Estimates, from a fitted model

For each compound: ML-estimated work function [electron-volts]; ML-estimated compression modulus [gigapascals]; ML-estimated thermal conductivity [W m⁻¹ K⁻¹]
LaB3.045Si3.045 3.77 131 25
CeIr 2.70 109 13
SnS3 4.98 28.4 2.8
Sb0.03Bi0.97 4.33 34.3 9
Ge2Pd 4.56 118 25
La3P2 2.83 72 7.5
BaCoSeF 3.53 57 1.9
V2Cu4O9 6.10 73 2.5
InS2 4.78 52 2.4
Al2Cr (Cmce) 4.45 110 11
Ag0.9SbZn0.1Te2 4.89 43.2 1.7
La0.82Sr0.18MnO3 4.54 147 5.2
W0.9Ta0.1 4.60 299 110
CeNiAs2 3.93 91 7.3
Rh3Si 4.94 251 14
HoMnS (Pnma) 3.23 85 3.0
Mg3SeO6 5.34 126 4.4
La0.31Sr0.69B6 2.53 165 26
Ti6Tl5CuO27 6.13 94 2.6
Ce0.3Ca0.7Si6 4.22 87 13
TaSe0.86Te1.14 4.96 45.3 5.0
Y0.43Ba0.57Hf6 3.07 79 9
Ge0.02Sn0.98O 5.15 33.2 4.0